These calculated values have been blurred a little, so none is exact.

In the approximate r²SCAN description of F on O's site in wurtzite BeO (P63mc), the transition level above valence band (+1/-1) is about 6.52 eV.
[approximate r²SCAN] The solute-vacancy binding energy (positive if they attract) for tungsten-vacancy-assisted migration of tungsten-site silver in bcc W (Im-3m, no. 229) is about 0.63 eV.
With the approximate HSE06 functional, the valence band offset (In0.5Ga0.5As less InP) for the junction between the In0.5Ga0.5As layer and the underlying (001)-oriented InP works out to 0.3 eV.
At the approximate r²SCAN with HSE06 band edges level, the electron barrier for YIr/InGaAs2 (001) (remark: this method failed its lab check) is -0.36 eV.
According to approximate r²SCAN+rVV10 with HSE06 band edges, the electron barrier for Cmcm YGe3(010) on F-43m AlSb(100) (remark: this method failed a lab check: a barrier's change between two metals on one substrate) equals about 1.2 eV.
Here the conduction offset (film less substrate) for the OsSb2 (010)/SiB3 (100) heterointerface is given by approximate r²SCAN+rVV10 with HSE06 band edges as about -0.92 eV.
Approximate HSE06 predicts the metastable transition level above valence band (0/-1) for a defect pair of beryllium substituting for aluminum and a vacancy on the aluminum sublattice (Be_Al–V_Al) in zinc-blende AlAs (F-43m, no. 216) (remark: the host may rearrange around Be_Al–v_Al(0); Be_Al–v_Al can rearrange into a lower defect) to be 0.8 eV.
For a defect pair of arsenic substituting for nitrogen and boron substituting for gallium (As_N–B_Ga) in wurtzite GaN, the approximate r²SCAN lowest energy found relative to the nearest pair (charge 0, 4.54 Å apart) is about 0.40 eV.
The approximate HSE06 prediction for the migration barrier (within the (0 0 1) plane) of B migration by the vacancy mechanism in SiC (P63mc, 4H, on C's site, paired with a vacancy of C, charge +1) is about 6.0 eV.
For the binding energy (positive if they attract) (between neutral defects) of a defect pair of niobium substituting for zirconium and a vacancy on the oxygen sublattice (Nb_Zr–V_O) in monoclinic ZrO2 (P21/c, no. 14), approximate HSE06 yields 0.8 eV.
Method: approximate HSE06; property: migration barrier (in all three dimensions); structure: Ga migration by the interstitial mechanism in Sc2O3 (Ia-3, bixbyite, charge +3); value: about 1.99 eV.
With exchange and correlation described by approximate HSE06, the binding energy (positive if they attract) (between neutral defects) for a defect pair of germanium substituting for indium and tin substituting for indium (Ge_In–Sn_In) in cubic In2O3 is about -0.35 eV.
For a defect pair of boron substituting for silicon and nitrogen on the oxygen site (B_Si–N_O) in sinoite (Si2N2O), the transition level above valence band (-1/-2) expected from approximate r²SCAN is about 3.1 eV.
In this work, the electron barrier from the lower sheet into the upper for a vertical Bi2Te2Se/MgPSe3 heterostructure of monolayers at the approximate r²SCAN+rVV10 with HSE06 band edges level is about -1.30 eV.
Question: For interstitial chromium (Cr_i) diffusion in α-quartz GeO2 (P3121, no. 152, q = +2, unpaired electrons: 4), what is the upper bound on the migration barrier (in all three dimensions) in approximate r²SCAN? Answer: about 0.89 eV.
